Output of a DFT surrogate for materials that may not exist (not first-principles results).

With ML-r²SCAN, we obtain for amorphous Si-doped Nb$_{2}$O$_{5}$ (20 cation % Si) (remark: a learned potential made the glass) a low-frequency dielectric constant of 17.
With ML-r²SCAN, we obtain for amorphous Ta57Sc32Ni11 oxide (remark: a learned potential made the glass) a low-frequency dielectric constant of 19.
Calculations on amorphous Hf25Se75 with ML-r²SCAN (remark: a learned potential made the glass) yield a low-frequency dielectric constant of 15.
With ML-r²SCAN, we obtain for amorphous Hf-doped Bi$_{2}$O$_{3}$ (5 cation % Hf) (remark: a learned potential made the glass) a low-frequency dielectric constant of 26.